Compound	Space group	Functional	Remark	Result
Ti(101̄1)/CuInS₂(110) interface	-	ML-r2SCAN+rVV10 with HSE06 band edges	this method failed a lab check	n-type Schottky barrier 0.05 eV
Fe(110) on a BeO(101̄0) substrate	-	ML-r2SCAN+rVV10 with HSE06 band edges	-	n-type Schottky barrier 5.09 eV
LiZr₂Zn₆Ni₂Pd₉	Pmmn	ML-DFT (r2SCAN)	-	ħω_p 3.53 eV
Ga₀.₅In₀.₅As/GaAs interface on GaAs(001)	-	ML-HSE06 with spin–orbit coupling	this method failed a lab check	barrier height for electrons going from In₀.₅Ga₀.₅As to GaAs 0.35 eV
HfW on amorphous Al2O3	-	ML-DFT (r2SCAN)	a learned potential made the glass	W_sep (unrelaxed) 3.61 J/m²
Ga₀.₃₇₅In₀.₆₂₅As/InAs interface on InP(001)	-	ML-HSE06 with spin–orbit coupling	this method failed a lab check	barrier height for electrons going from In₀.₆₂₅Ga₀.₃₇₅As to InAs -0.10 eV
Si₀.₃₄₃₇₅Ge₀.₅₆₂₅Sn₀.₀₉₃₇₅/Ge₀.₅Si₀.₅ interface on Ge(001)	-	ML-HSE06 with spin–orbit coupling	this method failed a lab check	barrier height for holes going from Si₀.₃₄₃₇₅Ge₀.₅₆₂₅Sn₀.₀₉₃₇₅ to Si₀.₅Ge₀.₅ 0.16 eV
crystalline Pt₃V/a-Al₂O₃	-	ML-DFT (r2SCAN)	a learned potential made the glass	W_sep (unrelaxed) 1.99 J/m²
CaSr2Br6	C2/m	ML-r2SCAN+rVV10	-	CBM effective mass 0.55 mₑ
amorphous Hf₁₅Zr₉.₂Si₅.₈Al₄.₁O₆₆	-	ML-r2SCAN+rVV10	a learned potential made the glass	mass density (ρ) 6.52 g/cc
YSn₆BPd₆Au₂₄	I4mm	ML-DFT (r2SCAN)	-	B_0 127 GPa
C22H26CdN8O6	P-1	ML-r2SCAN+rVV10	-	CBM effective mass 9.7 mₑ